ML-r2SCAN gives Sc$_{3}$Ba$_{2}$Si$_{4}$ (space group P2$_{1}$/c) a resistivity times mean free path of 76 ×10⁻¹⁶ Ω m².

ML-r2SCAN gives TaFe$_{2}$CoAs$_{2}$Pd$_{6}$ (space group Cmm2) a resistivity times mean free path of 25.4 ×10⁻¹⁶ Ω m².

ML-r2SCAN predicts that Ru$_{2}$La$_{2}$Si$_{2}$B (space group C2/m) has a resistivity times mean free path of 27.4 ×10⁻¹⁶ Ω m².

ML-r2SCAN predicts that Zr2Pd (space group P4/nmm) has a resistivity times mean free path of 12.9 ×10⁻¹⁶ Ω m².